Estimates from a network trained on simulations for real and hypothetical materials.

amorphous Ga9S7Te84 by ML-r2SCAN+D3 (remark: a learned potential made the glass) -> per-atom formation energy 0.01 eV/atom
amorphous Ga–Te–Se (34 at.% Ga, 59 at.% Te and 7 at.% Se) by ML-r2SCAN+D3 (remark: a learned potential made the glass) -> per-atom formation energy -0.24 eV/atom